Surrogate-model predictions:

compound & symmetry & theory & abs(d$_{h}$) [pC/N] \\
\hline
BaFeSn(PO$_{4}$)$_{3}$ & R3c & ML-r2SCAN+U and HSE06 & 0.41 \\
Cs$_{2}$Mg$_{4}$Mn$_{2}$Si$_{4}$O$_{15}$ & Imm2 & ML-r2SCAN+U and HSE06 & 0.30 \\